A fitted model's guesses for materials that may not exist:

[ML-r2SCAN+rVV10] amorphous Si–B–C–N (32 at.% Si, 20 at.% B, 24 at.% C and 24 at.% N, 2.530 g/cc) (remark: a learned potential made the glass): Young's modulus (Y) = 227 GPa
[ML-r2SCAN+rVV10] rhombohedral Ca2NCl in R-3m, #166: K_0 = 66 GPa
[ML-r2SCAN] tetragonal Cd4Au3PdLa2 in P-4m2, #115: formation energy = -0.57 eV atom⁻¹
[ML-r2SCAN+rVV10] MgO(100)/Ga2Ge2O7(110) [C2/m] (remark: this method failed a lab check): work of separation W_sep = 1.06 J/m2
[ML-r2SCAN] monoclinic Sn4Sr8Te17 in Cm, #8, (010) surface plane: ionisation energy = 4.62 eV
[ML-r2SCAN] orthorhombic Zn2PN3 in Imm2, #44: high-frequency dielectric constant ε_∞ (r2SCAN) = 5.27
[ML-r2SCAN with HSE06's shift] amorphous La0.55Zn0.19Te0.26 (remark: a learned potential made the glass; this method failed a lab check): estimated optical gap E_opt from Tauc extrapolation = 2.20 eV
[ML-DD-RSH-CAM with spin-orbit coupling] monoclinic GaF3 in C2/m, #12: estimated band-gap energy = 11.24 eV
[ML-HSE06] tetragonal ordered Mg0.25Zn2.75Ga0.5Al0.5S4I in P-4, #81: estimated band-gap energy = 3.11 eV
[ML-r2SCAN+rVV10 with HSE06 band edges] TiAl(101)/YScO3(100) interface (remark: this method failed a lab check): n-type Schottky barrier height = 1.86 eV
[ML-r2SCAN+rVV10 on a learned potential's paths] GeRuS in Pmn21, Ge migration by the vacancy mechanism, charge: 3, path: the easiest: migration energy barrier = 1.33 eV
[ML-r2SCAN+rVV10 with HSE06 band edges] TiC(100)/monolayer BiOBr (remark: this method failed a lab check): n-type Schottky barrier height = -0.20 eV
[ML-LDA] YIrHg in Cmcm, (011) surface: workfunction = 4.05 eV
[ML-r2SCAN] orthorhombic Tl5Rh6Ta in Cmmm, #65, (110) surface plane: specific surface energy = 0.96 J/m2
[ML-r2SCAN] amorphous Sn0.68Al0.27Ba0.05O1.815 (remark: a learned potential made the glass): DC dielectric constant = 13.1
[ML-r2SCAN+rVV10] YCu5(0001)/cubic ZrO2(111) (remark: this method failed a lab check): work of separation W_sep = 1.34 J/m2
[ML-PBEsol] rhombohedral Pt3La3Ca in R-3, #148, (21-31) surface plane: workfunction = 2.90 eV
[ML-r2SCAN] triclinic Np2MgSr3N6 in P-1, #2: hole effective mass m_p* = 6.7 m₀
[ML-r2SCAN] Th4C5 in I-42d, (101) surface: workfunction = 2.70 eV
[ML-r2SCAN] hexagonal InPtNd in P-62m, #189, (11-21) surface plane: specific surface energy = 1.07 J/m2
[ML-r2SCAN+D3] amorphous Si56As12Ga11S21 (remark: a learned potential made the glass): estimated band gap excluding tail states = 1.69 eV
[ML-HSE06] monoclinic Al4RaO7 in Pc, #7: estimated band-gap energy = 5.75 eV
[ML-r2SCAN] amorphous As0.2Sb0.23Se0.57 (remark: a learned potential made the glass): DC dielectric constant = 19.2
[ML-r2SCAN] Ra7Ba25O32 in R-3m: isotopically pure average lattice thermal conductivity at 300 K (r2SCAN, BTE) = 1.27 W/(m K)